# Learned estimates of DFT results for materials that may not exist (not first-principles results)

[an ML model of a learned potential] melt-quenched amorphous 37Al2O3·63TeO2: ρ_mass = 3.93 g/cm3
[an ML model of a learned potential] melt-quenched amorphous Ge12Si13Sb18Te31Se26: ρ_mass = 4.73 g/cm3
[an ML model of a learned potential] melt-quenched amorphous Ge13Sb14Se73: ρ_mass = 4.48 g/cm3
[an ML model of a learned potential] amorphous Si49Al47Y4 oxynitride with 40% N: ρ_mass = 2.96 g/cm3
[an ML model of a learned potential] melt-quenched amorphous 75SiO2·12.5Ta2O5·12.5Al2O3: ρ_mass = 3.25 g/cm3
[an ML model of a learned potential] melt-quenched amorphous Ga20As11Sb22Se47: ρ_mass = 5.09 g/cm3
[an ML model of a learned potential] melt-quenched amorphous 45.8Al2O3·20.8Y2O3·16.7TiO2·16.7SiO2: ρ_mass = 3.60 g/cm3
[an ML model of a learned potential] melt-quenched amorphous Ga9Ge19As16S56: ρ_mass = 3.18 g/cm3
[an ML model of a learned potential] amorphous Si71La29 oxynitride with 20% N: ρ_mass = 3.79 g/cm3
[an ML model of a learned potential] melt-quenched amorphous 72Ta2O5·28La2O3: ρ_mass = 6.09 g/cm3
[an ML model of a learned potential] a-Ga69Ge17As14: ρ_mass = 4.82 g/cm3
[an ML model of a learned potential] a-Ga91As9: ρ_mass = 4.74 g/cm3